# Machine-learning estimates for known or invented materials (not first-principles results)

Ti₂V₂GaC₃ in P6₃/mmc; ML-r²SCAN; plasma frequency 2.68 eV
SrHfRh₂ in P4/mmm; ML-r²SCAN; plasma frequency 4.28 eV